TaNb3V4O20 (Pm), (110) surface by ML-DFT-r2SCAN -> surface energy σ 0.80 J/m²
Al5As4P (I-4m2), one phosphorus and one arsenic atom with their lattice sites swapped, charge: 0 by ML-r2SCAN+rVV10 -> defect formation energy E_form of a closely spaced antisite pair -0.05 eV
amorphous Hf31Si28Nb23Y18 oxide by ML-r2SCAN+rVV10 (remark: a learned potential made the glass) -> Young's modulus of elasticity 97 GPa
Hf2BiP (P63/mmc) by ML-DFT-r2SCAN -> heat of formation -0.92 eV per atom
Nb3GaC (Cmcm) by ML-r2SCAN, quasi-harmonic to first order -> r²SCAN orientation-averaged coefficient of linear thermal expansion at 300 K 6.2 ppm/K
TiBr4 (P21/c) by ML-r2SCAN+rVV10 -> CBM effective mass 12.8 m_0
CaF2 (Pnma), Li_i center, at the chemical potential limit most favorable to the defect by ML-r2SCAN with HSE06 band edges (remark: further charges may be stable) -> E_form (E_F at midgap) -1.05 eV
diamond(111) covered by CoSn2 by ML-r2SCAN with HSE06 band edges (remark: this method failed a lab check) -> n-SBH 4.11 eV
LuSc2Co4Pd2In3 (Immm) by ML-DFT-r2SCAN -> Drude plasma frequency 2.63 eV
Sr7Ge4Se5 (P42/mnm) by ML-DFT-r2SCAN -> heat of formation -1.62 eV per atom
Zr3SnO8 (P1), evaluated at temperature T = 300 K by ML-DFT-r2SCAN -> lattice thermal conductivity κ_pure of isotopically pure material 6.7 W/m·K
Sr6HfO8 (Fm-3m), strontium vacancy hopping, ion charge: 2, path: the easiest by ML-r2SCAN on a learned potential's paths -> E_m 1.05 eV
natrotantite (Na2Ta4O11) by ML-DFT-r2SCAN -> modulus of rigidity (G) 55 GPa
LuYO2(O2) (Cm), Cl_O center by ML-r2SCAN with HSE06 band edges (remark: further charges may be stable) -> (+/0) CTL above the VBM 2.29 eV
Ge34Te10Se56 glass (at.%) by ML-DFT-r2SCAN (remark: a learned potential made the glass) -> ε(0) 10.6
P-3m1 Sm2O2S(0001) on Cmcm Pd3S(110) by ML-r2SCAN+rVV10 (remark: this method failed a lab check) -> separation work 1.28 J/m²